Surrogate-model predictions

1. tetragonal AlInAs2(112) [zincblende (110)] on top of tetragonal CdGeAs2(110): surrogate r2SCAN+rVV10 separation work 1.49 J/m2